# A fitted model's guesses (not simulated directly)

| Compound | Space group | Method | Remark | Result |
|---|---|---|---|---|
| Pm3Si5 | Fdd2 | ML-r2SCAN | 4f levels left out | estimated band gap 0.00 eV |
| MnNiPAs | F-43m | ML-r2SCAN | - | formation energy -0.24 eV per atom |